Machine-learning estimates, not calculations

compound  symmetry  case  method  remark  result
cubic Y₂O₃  -  F–P defect pair (FO–PY)  surrogate DFT-HSE06  shallow levels aren't counted  (1+/1-) CTL below the CBM 1.26 eV
diamond (C)  -  Li–P defect pair (LiC–PC)  ML-estimated DFT-HSE06  shallow levels aren't counted  (1-/2-) CTL below the CBM 1.88 eV
α-Al₂O₃  -  Sc–vacancy defect pair (ScAl–VAl)  ML-DFT-HSE06  shallow levels aren't counted  (2-/3-) CTL below the CBM 6.15 eV
monoclinic HfO₂  P2₁/c  Mg–P defect pair (MgHf–PO)  surrogate DFT-HSE06  shallow levels aren't counted  (3+/1+) CTL below the CBM 3.1 eV